LaAl₂In in Fm3̄m, No. 225 / ML-DFT-r2SCAN / specific heat capacity at constant volume c_V (T = 298 K): 0.309 kJ/(kg K)
Sr2IrSe4 in Pnma / ML-r²SCAN+rVV10 and r²SCAN / Frohlich coupling strength for holes: 2.11
Ba₄Sr₆Nb₆O₂₅ in Pmn2₁, No. 31 / ML-r²SCAN+rVV10 / predicted lowest direct bandgap: 2.72 eV
ScAl₃Ru₃ in Cmmm, No. 65 / ML-DFT-r2SCAN / imaginary part of the dielectric constant at a wavelength of 633 nm: 17.0
Dy6NiBi2 in P-62m / ML-DFT-r2SCAN / imaginary part of the interband dielectric function at 2 eV: 13.6
Rb₂NpAt₄Cl₂ in C2/m, No. 12 / ML-r²SCAN+rVV10 / electron DOS effective mass: 11.2 m_e
HfSc6CoCu3 in P4/mmm / ML-DFT-r2SCAN / minimum reflectance of the dip: 39.1 %
CsLiBrCl in Cmcm, No. 63 / ML-r²SCAN+rVV10 shifted to the HSE06 gap / linear absorption coefficient (direct transitions, 589 nm): 0.0 per μm
LaScAs in I4/mmm, No. 139 / ML-r²SCAN+rVV10 / imaginary part of the interband dielectric function at 1 eV: 20.6
Ir₄PtMn₅ in P4/mmm, No. 123 / ML-DFT-r2SCAN / wavelength of the reflectance dip: 550 nm
orthorhombic Pd₂B(101)/cubic Cu₃TaS₄(100) / ML-r²SCAN+rVV10 / interface dipole: 0.83 eV
Sr₂TiS(PS₄)₂ in Cc, No. 9 / ML-DFT-r2SCAN / elastic stiffness C13: 21 GPa
K4NaF5 in R-3m, at 300 K / ML-DFT-r2SCAN / heat capacity at constant volume (C_v): 2.24 MJ/(m³ K)
beta-K2SO4-type Rb₂MoO₄ / ML-DFT-r2SCAN / sub-bandgap reflectance: 0.0552
Cu2HgLa2S5 in Cm, Mg on La's site / ML-DFT-HSE06 (remark: further charges may be stable) / acceptor level (1−/0) below E_c: 1.62 eV
RaKPoF in P4/nmm, No. 129 / ML-r²SCAN+rVV10 / SOC-corrected formation energy: -2.39 eV per atom
Y₈Mn₁₂Sn₆Ir in P6̄2m, No. 189 / ML-DFT-r2SCAN / minimum reflectance of the dip: 41.5 %
RbCdErBr6 in P312 / ML-DFT-r2SCAN (remark: 4f levels left out) / bandgap (r2SCAN, SOC not included): 4.01 eV
Zr₂AgPd in P4/mmm, No. 123 / ML-DFT-r2SCAN / atomization energy per atom: 4.85 eV per atom
GdAl3F12 in P3112 / ML-r²SCAN+rVV10 shifted to the HSE06 gap / refractive index n in the crystallographic c direction at λ = 589 nm: 1.39
YbFe₃NiSb₁₂ in R3̄, No. 148 / ML-DFT-r2SCAN / saturation magnetization: 0.012 T
CoIn(BO₃)₂ in R3̄, No. 148 / ML-r²SCAN+U / predicted band gap volume deformation potential: -3.78 eV
MgS₀.₈₇₅Te₀.₁₂₅/Ge heterojunction on a (001) ZnSe substrate / ML-HSE06 + SOC / predicted band gap of MgS₀.₈₇₅Te₀.₁₂₅: 3.31 eV
BaAlF5 in P212121 / ML-DFT-r2SCAN / I_IR of the strongest band: 301 km/mol